Properties predicted by machine learning for real and hypothetical materials

formula  space group  functional  formation energy [eV per atom]
Nb2Te  P2/c  ML-DFT-r2SCAN  -0.3